Surrogate-model predictions

With ML-HSE06, we obtain for a nearest-neighbor pair of a N interstitial and the O vacancy in polar orthorhombic HfO2 (remark: shallow levels aren't counted) a transition level above valence band (+1/0) of 4.21 eV.
Calculations on the first-neighbour pair formed by the Cr interstitial and the Al vacancy in wurtzite AlN with ML-estimated HSE06 (remark: shallow levels aren't counted) yield a +2/+1 level, VBM-referenced of 1.04 eV.
With ML-estimated HSE06, we obtain for a complex of C at a site normally held by N and substitutional Y on the Ga site at nearest-neighbour separation in wurtzite GaN in P63mc (remark: shallow levels aren't counted) a transition level for +3/0 relative to the VBM of 0.31 eV.
Calculations on a V_Si vacancy beside a Si_C substitution in 4H-SiC with ML-estimated HSE06 (remark: shallow levels aren't counted) yield a ε(0/-1) − E_V of 1.48 eV.
With ML-estimated HSE06, we obtain for As on Si's site next to Li on Si's site in alpha-quartz SiO2 (remark: shallow levels aren't counted) a (+1/0) level measured from the valence band maximum of 1.35 eV.
Calculations on a nearest-neighbor pair of substitutional molybdenum on the indium sublattice and beryllium in place of one indium atom in bixbyite In2O3 with estimated HSE06 (remark: shallow levels aren't counted) yield a +2/+1 ionization level above the VBM of 2.06 eV.
With surrogate HSE06, we obtain for a complex of a F_i interstitial and a Fe_i interstitial in monoclinic ZrO2 (remark: shallow levels aren't counted) a thermodynamic +3/+2 level above the valence band of 0.66 eV.